amorphous Si31S15Se54 was studied in ML-hybrid DFT (HSE06) (remark: a learned potential made the glass), where its predicted band gap (tail states excluded) equals 3.1 eV.

HfO₄Sc₇ [P1, No. 1] was studied in ML-DFT (r2SCAN), where its ρ(300 K) equals 110 micro-ohm cm.

The (100) surface of BaSe [Fm-3m] was studied in ML-r2SCAN+rVV10, where its IP equals 4.5 eV.

Al₂F₁₂K₃Li₃ [Ia-3d, No. 230] was studied in ML-DFT (r2SCAN), where its conduction-band effective mass equals 0.6 m₀.

A neutral O vacancy in Cu3As2O8 [P-1] (O-rich) was studied in ML-DFT (r2SCAN), where its energy of formation equals 2.0 eV.

Within ML-hybrid DFT (HSE06), GaO₃Y [Pnma, No. 62] is found to have a predicted E_g of 5.9 eV.

Within ML-r2SCAN+rVV10 with HSE06 band edges, Pm-3m PrCd(100) on 4H SiC(0001)A (remark: this method failed a lab check; 4f levels left out) is found to have a Schottky barrier height for electrons of 1.9 eV.

The (100) surface of LiCo2 [Fd-3m] was studied in ML-DFT (r2SCAN), where its work function equals 3.6 eV.

Within ML-DFT (r2SCAN), a-Si₀.₉Mg₀.₁O₁.₄₂₉N₀.₃₁₄ (remark: a learned potential made the glass) is found to have a dielectric constant κ (static) of 5.2.

Within ML-DFT (r2SCAN), CeIn₂Pt₃ [P6/mmm, No. 191] is found to have a plasma frequency of 4.3 eV.

Within ML-r2SCAN+rVV10, Pa-3 PdAs2(100) on R-3c LaAlO3(0001), fit 3 (remark: this method failed a lab check) is found to have a separation work of 0.7 J/m2.

O₂₁Ra₂Se₂Ta₆ [C2/m, No. 12] was studied in ML-hybrid DFT (HSE06), where its clamped-ion dielectric permittivity ε(∞) equals 4.0.